Machine-learning estimates, not calculations

| Compound | Space group | System | Theory | Result |
|---|---|---|---|---|
| hexagonal lanthanum sesquioxide | - | pair made of carbon incorporated on the oxygen sublattice and the iron interstitial (C_O–Fe_i) | ML-HSE | association energy (energy cost of separating the pair) for neutral pair from neutral constituents 1.74 eV |
| β-trisilicon tetranitride | - | pair made of silver incorporated on the silicon sublattice and the hydrogen interstitial (Ag_Si–H_i) | ML-predicted HSE | association energy (energy cost of separating the pair) for (Ag_Si-H_i)⁰ from Ag_Si⁻ + H_i⁺ 1.59 eV |
| zincite (zinc monoxide) | - | pair made of the copper interstitial and the lithium interstitial (Cu_i–Li_i) | ML-predicted HSE | association energy (energy cost of separating the pair) for neutral pair from neutral constituents -0.27 eV |
| theta-Al2O3 | C2/m | Al on O's site next to As on O's site | surrogate HSE | association energy (energy cost of separating the pair) for Fermi level at the conduction band minimum 0.56 eV |
| sphalerite (zinc monosulfide) | - | pair made of niobium incorporated on the zinc sublattice and a missing sulfur atom (NbZn–VS) | ML-estimated HSE | association energy (energy cost of separating the pair) for (Nb_Zn-V_S)²⁻ from Nb_Zn⁻ + V_S⁻ 1.43 eV |
| diamond cubic elemental silicon | Fd-3m | pair made of the copper interstitial and the vanadium interstitial | ML-predicted HSE | association energy (energy cost of separating the pair) for neutral pair from neutral constituents 0.93 eV |
| rhombohedral LaAlO3 | R-3c | B on La's site next to Ca on Al's site | surrogate HSE | association energy (energy cost of separating the pair) for (B_La-Ca_Al)³⁻ from B_La²⁻ + Ca_Al⁻ 0.4 eV |
| tetragonal strontium titanium trioxide | I4/mcm | pair made of a missing titanium atom and the vanadium interstitial | surrogate HSE | association energy (energy cost of separating the pair) for (V_Ti-vanadium_i)⁺ from V_Ti²⁻ + vanadium_i³⁺ 2.31 eV |
| zinc blende GeSi | F-43m | pair made of carbon incorporated on the silicon sublattice and the nickel interstitial (C_Si–Ni_i), compositionally ordered alloy | estimated HSE | association energy (energy cost of separating the pair) for Fermi level at the valence band maximum 0.14 eV |
| tetragonal rutile tin(IV) oxide | - | pair made of strontium incorporated on the tin sublattice and tantalum incorporated on the tin sublattice (SrSn–TaSn) | surrogate HSE | association energy (energy cost of separating the pair) for (Sr_Sn-Ta_Sn)⁺ from Sr_Sn⁰ + Ta_Sn⁺ 0.59 eV |
| diamond-cubic germanium | Fd-3m | pair made of selenium on a lattice site and zinc on a lattice site (SeGe–ZnGe) | ML-predicted HSE | association energy (energy cost of separating the pair) for (Se_Ge-Zn_Ge)⁰ from Se_Ge²⁺ + Zn_Ge²⁻ 1.61 eV |
| monoclinic zirconium(IV) oxide | - | pair made of chlorine incorporated on the oxygen sublattice and the lithium interstitial (Cl_O–Li_i) | ML-estimated HSE | association energy (energy cost of separating the pair) for (Cl_O-Li_i)⁻ from Cl_O⁻ + Li_i⁰ 0.41 eV |